Surrogate-model predictions

[ML-r2SCAN] Li2SrP4O12 [I-4, #82]: clamped-ion dielectric permittivity ε(∞) = 2.43
[ML-HSE06] LaScSiO5 [C2/c]: clamped-ion dielectric permittivity ε(∞) = 3.51
[ML-r2SCAN+U and HSE06] Ni2Ga2O5 [C2/m, #12]: clamped-ion dielectric permittivity ε(∞) = 4.00
[ML-HSE06] Sm2W3O12 [Pba2, #32]: clamped-ion dielectric permittivity ε(∞) = 2.90
[ML-r2SCAN] Nd3BeCrS7 [P63]: clamped-ion dielectric permittivity ε(∞) = 7.05
[ML-r2SCAN] kagome-staircase Mn3V2O8: optical dielectric constant calculated with r2SCAN = 5.06
[ML-r2SCAN and r2SCAN+rVV10] AgAl3As2Te2 [P-4m2]: clamped-ion dielectric permittivity ε(∞) = 7.99
[ML-HSE06] LiCd3AgTe4 [C2/c, #15]: clamped-ion dielectric permittivity ε(∞) = 6.97
[ML-r2SCAN] Ba4B11O20F [Cmc21, #36]: clamped-ion dielectric permittivity ε(∞) = 2.73
[ML-r2SCAN and r2SCAN+rVV10] NaIn5Se4S4 [P-42m, #111]: clamped-ion dielectric permittivity ε(∞) = 5.77
[ML-HSE06] BaYNSe2S [Cmcm]: clamped-ion dielectric permittivity ε(∞) = 5.64
[ML-r2SCAN] YNaS2 [P-421m]: clamped-ion dielectric permittivity ε(∞) = 4.92
[ML-r2SCAN and r2SCAN+rVV10] Ba3Sr3Sb4As2 [P3, #143]: clamped-ion dielectric permittivity ε(∞) = 8.9
[ML-r2SCAN+U and HSE06] AgCuCoCl6 [Pnna]: clamped-ion dielectric permittivity ε(∞) = 4.09
[ML-HSE06] Sr4Bi2O9 [P21/c, #14]: clamped-ion dielectric permittivity ε(∞) = 4.00
[ML-HSE06] NaAgZnSiS4 [Pc, #7]: clamped-ion dielectric permittivity ε(∞) = 4.60
[ML-r2SCAN] Li8YNpFe3O12 [P3m1]: clamped-ion dielectric permittivity ε(∞) = 4.47
[ML-r2SCAN] K2LiSi4As5Se2 [Cmc21, #36]: optical dielectric constant calculated with r2SCAN = 6.78
[ML-r2SCAN] RaClF [P4/nmm, #129]: clamped-ion dielectric permittivity ε(∞) = 2.84
[ML-HSEsol] BaSc2SiAu4Se12 [Pmn21]: clamped-ion dielectric permittivity ε(∞) = 8.4
[ML-HSE06] RaIn2O4 [P21/c]: clamped-ion dielectric permittivity ε(∞) = 4.14
[ML-HSEsol] Ga2AlP3 [C2, #5]: clamped-ion dielectric permittivity ε(∞) = 8.4
[ML-HSE06] V3Zn4Fe4O16 [Imm2, #44]: clamped-ion dielectric permittivity ε(∞) = 5.07
[ML-HSE06, on the structure from r2SCAN] Rb2Hg3Ge2Se8 [Aea2, #41]: ε∞ (HSE06) = 5.60
[ML-r2SCAN] Sr6Pb12(OH)4S15Br2 [C2/m, #12]: optical dielectric constant calculated with r2SCAN = 7.14
[ML-HSE06] Be6Al2O9 [P-31m, #162]: clamped-ion dielectric permittivity ε(∞) = 2.91
[ML-r2SCAN] Mg6Te5Se [Cm]: optical dielectric constant calculated with r2SCAN = 4.89
[ML-HSE06] argyrodite Ag7PS6: clamped-ion dielectric permittivity ε(∞) = 6.71
[ML-r2SCAN] Zn2TeS4 [P-1, #2]: optical dielectric constant calculated with r2SCAN = 7.80
[ML-HSE06] Ba3Gd4O9 [R3, #146]: clamped-ion dielectric permittivity ε(∞) = 3.78
[ML-HSE06] BaMn2IF5 [Pmma, #51]: clamped-ion dielectric permittivity ε(∞) = 2.93
[ML-r2SCAN] MgSe2 [Pa-3, #205]: clamped-ion dielectric permittivity ε(∞) = 6.40